Estimates, from a fitted model

Columns: ML-estimated coefficient of linear thermal expansion [10⁻⁶/K]; ML-estimated highest zone-center phonon frequency [cm-1]
Zr-La compound Zr0.96La0.04 | 6.8 185
Pb0.999Ca0.001ZrO3 (lead calcium zirconium oxide) | 5.5 723
Cd0.56Mg0.44H2 | 20.5 1626
Ge2OPr2Sn | 13.0 397
EuHO2 | 10.9 1621
Ba0.8Pb0.2LiF2.8O0.1 (#221) | 25.0 472
Mo2H4CS10 | 25.6 2154
As2Cu4S9 (#2) | 12.8 417